All values below are estimates from a machine-learned model of what the named method would give, not calculations or measurements. Some random noise has been added.

For one Pt atom in an interstitial position at the interface between Ti5Si3 (Mn5Si3 type) and Ge(110) (remark: an idealized interface), the dopant segregation energy expected from ML-estimated r2SCAN is -2.5 eV.
The ML-estimated r2SCAN+rVV10 result for the relaxed work of separation (cost per unit area of detaching the film, with the impurity on the more favourable face) of the Pd(111)/Ti-ended TiB2(0001) (aluminium diboride structure) interface with an amount of N equivalent to 0.33 ML (remark: this method has passed no lab check, and failed one on pairs that react) is 3.5 J/m2.
Within the ML-estimated HSE06 approximation, the pairing energy (isolated neutral defects minus neutral pair, positive if bound) for interstitial vanadium directly beside one Cu atom in place of a host Si atom in silicon takes the value 2.4 eV.
With the ML-estimated HSE06 functional, the pair binding energy (energy of the isolated neutral defects minus that of the neutral pair) for SiGe (F-43m) with one Fe atom in an interstitial position sitting right next to a single Pd atom replacing Si works out to 1.37 eV.
[ML-estimated r2SCAN] The dopant segregation energy for the S interstitial at the boundary between SiGe(001) and a film of La3Sn7 (remark: an idealized interface) is -4.3 eV.
ML-estimated HSE06 defect-pair binding energy for an adsorbed Cl atom and a single Si atom replacing S side by side in monolayer WS2 (remark: all defects neutral): about 3.5 eV.
When a single As atom replacing Si located at the Si(001)/CuTe (relaxed from COD 1526237) boundary (remark: an idealized interface) is treated with ML-estimated r2SCAN, the interfacial segregation energy (energy at the preferred interface site, taking the semiconductor interior as zero) is -0.1 eV.
